melt-quenched amorphous In-Ge-Zn-Si-O (cation ratio In:Ge:Zn:Si = 37:25:23:15)
functional: ML-r2SCAN+rVV10
remark: a learned potential made the glass
density: 5.28 g/cc